{"compound": "tetragonal AuCo2Y5", "space_group": "I4/mcm, no. 140", "method": "ML-r2SCAN", "estimated VBM–CBM gap [eV]": 0.00}